ML-r2SCAN meta-GGA gives La2Ge4AuAl3 in Cmcm an intensity reflection coefficient at 650 nm of 59.4 %.
ML-r2SCAN meta-GGA predicts that Ca5Ge2As in I4/mcm has an intensity reflection coefficient at 650 nm of 40.2 %.
ML-r2SCAN meta-GGA predicts that Y5CP2 in Pbam has an intensity reflection coefficient at 650 nm of 35.0 %.
ML-r2SCAN meta-GGA gives Sn4Cu3PdBa2 in P-4m2 an intensity reflection coefficient at 650 nm of 61.2 %.